| compound | symmetry | method | result |
|---|---|---|---|
| Os(10-10) [P6_3/mmc]/PbSe(100) [Fm-3m] stack | - | ML-r2SCAN+rVV10 | interface dipole 1.1 eV |
| trigonal Pd2ZrBaSb2 | P-3m1 | ML-DFT-r2SCAN | ε2^inter(3 eV) 11 |